Estimates for ideal, clean interfaces

* Sr(10-11) (P63/mmc) with a Fe3Si(110) (Fm-3m) overlayer: ML-estimated r2SCAN+rVV10 ideal work of separation 1.81 J/m2
* ZrW2(100) (Fd-3m) with a LaRu2(100) (Fd-3m) overlayer: ML-estimated r2SCAN+rVV10 ideal work of separation 5.49 J/m2